Estimates, from a fitted model

# ML-estimated static dielectric constant; ML-estimated melting point [K]; ML-estimated band gap [electron volts]; ML-estimated thermal conductivity λ [W/(m K)]; ML-estimated high-frequency dielectric constant
C0.01Si0.99O2: 4.5 1482 8.77 5.5 2.31
Ba3CdNb2O9: 57 1984 3.71 1.95 4.63
K4Na2Sn6O15: 10 1502 3.63 2.81 3.10
ScTaS4: 32 1549 1.37 3.66 8.6
Cu2DyNbCe0.0178Tb0.0002O6.04: 16 1771 2.27 2.03 4.59
YYbO3: 19 2654 4.48 4.39 3.72
NaNb(PO4)2: 11 1225 3.80 2.81 3.02
SI4: 7.4 387 1.62 0.85 7.2